Provenance: each value below was estimated by a machine-learned model emulating the named method, and none was calculated or measured. Some random noise has been added.

Density functional theory with ML-DFT (r2SCAN) puts the work of separation (relaxed, with the impurity staying on whichever surface gives the lower energy) for the aluminum(001)/dimolybdenum carbide (110) junction incorporating nitrogen at an areal density of 10.0 nm^-2 (remark: not checked against measurements) at 2.4 J/m^2.
The table lists the ML-hybrid DFT (HSE06) total neutral-cluster binding energy for a vacancy with two Ga and two Sn on neighbouring lattice sites in diamond-cubic Ge (Fd-3m) as 2.7 eV.
Modelling a Si dopant on a N site complexed with an Al interstitial defect in wurtzite GaN (P6_3mc) with ML-hybrid DFT (HSE06), one finds that the association energy (energy released on pairing) for neutral defects is about 3.2 eV.
Using ML-r2SCAN+rVV10, we find that the interfacial work of separation for nickel monoaluminide (110) deposited over 8.8e14 oxygen atoms per square centimetre on SrO-terminated strontium titanate (001) (remark: this method failed a lab check: a work of adhesion's change between two substrates) is about 2.2 J/m^2.
ML-hybrid DFT (HSE06) binding energy (neutral pair from neutral constituents, energy cost of separating the pair) for interstitial Fe complexed with interstitial Ti in elemental silicon-I: about 1.5 eV.
For the work of separation (relaxed separated slabs minus the joined interface, per unit area, with the impurity on its preferred side) of platinum(001) deposited over 1.4e15 atoms/cm² of titanium on indium tantalate (010) (remark: not checked against measurements), ML-DFT (r2SCAN) yields 3.1 J/m^2.
Here the work of separation for copper(111) on lithium tantalate (10-10) with boron at a coverage of 0.38 ML between them (remark: not checked against measurements) is given by ML-DFT (r2SCAN) as about 1.2 J/m^2.
The ML-hybrid DFT (HSE06) data give the defect-pair binding energy (all species neutral, positive for attraction) for a single niobium atom replacing Te immediately neighbouring one yttrium atom in place of a host Te atom in monolayer molybdenum ditelluride as 0.4 eV.
As for antimony on the Si sublattice at the interface of silicon(001) with an overlayer of Sc$_{2}$Pt (remark: an idealized interface), the dopant segregation energy (positive if the dopant prefers the semiconductor interior to every interface site) with ML-DFT (r2SCAN) comes out at -0.7 eV.
Going by ML-DFT (r2SCAN), the dopant segregation energy (best interface site relative to the semiconductor interior, negative if the interface is preferred) for zinc at an interstitial site at the zirconium monosilicide/silicon(110) interface (remark: an idealized interface) should be -1.9 eV.
System: the cobalt interstitial complexed with phosphorus substituting for zirconium (Co_i–P_Zr) in ordered Hf0.5Zr0.5O2 (Pc, ordered alloy); functional: ML-hybrid DFT (HSE06); binding energy (positive if they attract) (between neutral defects): 3.5 eV.
The ML-DFT (r2SCAN) number for the relaxed work of separation (impurity left on the energetically preferred surface) of N-terminated tungsten carbide-structured tantalum nitride (0001) coated with CuZn(110), with hydrogen at a dose of 4.0e14 cm^-2 at the boundary (remark: not checked against measurements) is 1.1 J/m^2.
For the interface segregation energy (lowest-energy interface site minus semiconductor bulk site) of gallium on the Ge sublattice at the interface of Rh$_{2}$Ge on germanium(111) (remark: an idealized interface), ML-DFT (r2SCAN) yields 0.27 eV.
Checked the ML-DFT (r2SCAN) relaxed separation work (lower of the values for leaving the impurity on the film or on the substrate) for copper(001) on tantalum(V) nitride (110) with carbon at 0.29 monolayer coverage between them (remark: not checked against measurements) and got about 0.8 J/m^2.
When Li on Ge's site next to Ni on Si's site in zinc-blende SiGe (F-43m, an ordered alloy) is treated with ML-hybrid DFT (HSE06), the complex binding energy for neutral pair from neutral constituents (positive = bound) is 1.5 eV.
Entry for the tantalum(110)/Al-terminated Ti$_{2}$AlN(0001) boundary decorated with 6.5e14 atoms/cm² of chlorine (remark: this method has passed no lab check, and failed one on pairs that react): ML-r2SCAN+rVV10 work of separation after relaxation = about 0.3 J/m^2.
For niobium at an interstitial site at the boundary between silicon(001) and a film of ZrAg (remark: an idealized interface), the interface segregation energy (lowest-energy interface site minus semiconductor bulk site) at the ML-DFT (r2SCAN) level of theory is about -2.3 eV.
The predicted film-substrate work of separation (including relaxation, with the impurity remaining on the surface where it is more stable) for the CuAu(101)/Si-terminated lanthanum oxyorthosilicate (010) stack with chlorine at an areal density of 4.8 nm^-2 between the layers (remark: not checked against measurements), using ML-DFT (r2SCAN), is 0.01 J/m^2.
